Calculated results with some random noise added

[approximate HSE06] bixbyite In2O3, substitutional Ge on the In site paired with F at a site normally held by O at nearest-neighbour distance: binding energy in the neutral charge state = -0.47 eV